According to ML-r2SCAN+rVV10, monolayer SnO on a Pt(110) electrode has a unrelaxed work of separation of 3.0 J/m².